Estimates, from a fitted model

# ML-estimated band gap [eV]
Cs0.6K0.4InSe2: 2.5
BH3C3O6: 5.9
Zr0.87Ti0.13SnS3 (Pnma): 1.2
Ba0.25Sr0.75Bi2O4: 2.9
Al1.6Bi0.4Se3: 2.0
Ba2LiTl2In3Se8: 2.0
Sr2NdNbSiO8: 4.0
Lu2STe2: 1.3
Sr2InAsO6: 3.9
Ge0.11TePb0.89: 0.29
RbFe0.2As0.8Se2: 1.3
Zn1.31Cd1.69P2: 0.9
LiBa2Ga0.6In0.4S4: 3.3
ZnI0.4Cl1.6O6: 5.5
YbV0.95Cu0.05O4: 3.8
LaV2BiO8: 2.6
Bi3CuSiSe7: 0.8
BaScCuTe3: 1.0
ZnGaInSe4: 2.2
Co11Cu0.3Ni0.7O16: 1.3
K2H2SeO5: 5.3
Zn3Sb4F26: 5.9
KAl2P2H8S12F: 3.6
CeIn2.94Ga0.06S6: 1.2
Na0.25Li0.75MgCl3: 7.6
Nd0.9Tb0.1VO4: 3.6
RbCl0.05I0.95: 5.9
CoNb2O5.85Br0.005N0.095: 2.4
Mn3Cd11InAgTe16: 1.5
Cl2S3: 2.8
Cs2SnI5.73Br0.27: 1.3
Al4GeSb2Te: 1.5